compound, space group, theory, result
ordered Mg₀.₅Zn₀.₅F₂, Fm3̄m, ML-HSE06, high-frequency relative permittivity 2.04
SrMgCuSi10N15, P21/c, ML-r2SCAN, electronic contribution to the dielectric constant from r2SCAN 4.24